Estimates, from a fitted model

Columns: ML-estimated formation enthalpy [eV/atom]; ML-estimated total thermal conductivity [W/(m K)]; ML-estimated bulk modulus [gigapascals]
Sr3N2 (strontium nitride) (Ia-3), -0.69 2.47 61
CrMg2, 0.08 12.4 54
PrNaCl4, -2.5 1.05 30.2
GaRbH4, -0.23 2.04 10.1
Fm-3m Cd0.93Cu0.07O, -1.3 4.64 143
B0.8C0.2I3, -0.01 1.20 9.0
In2H3, 0.18 4.30 21.9
Sr2Ge7O16, -2.2 2.22 102
PdNaI3, -0.69 0.78 13.8
P-6 Sr7F12I2, -3.9 1.67 62
GaI (gallium monoiodide), -0.43 1.13 19.9
ScClO, -3.3 8.3 42.5
HfIn3, -0.23 49.7 80
SeS1.92Mg0.08, -0.06 1.81 11.1
SbCsBr, -1.1 0.63 12.3
O8Os2Sr, -1.4 2.12 32.5
Ni2SiSe4, -0.46 3.30 74
SiCl3, -1.3 1.86 7.1
Rh2NiFe, -0.13 67 207
AsN6O, 0.48 3.12 13.1
MgAs, -0.59 2.34 54
NiAs3, -0.19 16.2 109
LuBa2PO6, -3.4 3.24 148
ZrBr4 (zirconium tetrabromide), -1.6 0.93 10.6
AgSb, 0.02 21.8 58
Sr3AsN, -1.1 1.92 55
SmAg3F6, -2.3 0.67 61
Ni3S, -0.30 11.8 152
Ru2Tc6Al6Sc7, -0.55 11.0 146
Al2SrH8, -0.24 3.96 28.2
RbGeTeF9, -2.5 0.79 17.6
NaSiPO, -1.5 5.5 49.0